# A fitted model's guesses for materials that may not exist (not first-principles results)

With ML-r2SCAN on a learned potential's paths, we obtain for Tb vacancy (V_Tb) diffusion in orthorhombic Fe4Cr5TbB3 (Pmm2, No. 25) (path: the easiest) a migration barrier of 2.09 eV.